Values estimated by a neural network for real and hypothetical materials (not calculations).

a-SiO2-CaO-P2O5 (molar ratio 72.3:21.3:6.4)
functional: ML-r2SCAN+rVV10
remark: a learned potential made the glass
Young's modulus of elasticity: 61 GPa

amorphous Ge37As11Co13S39
functional: ML-r2SCAN+rVV10
remark: a learned potential made the glass
Young's modulus of elasticity: 46.4 GPa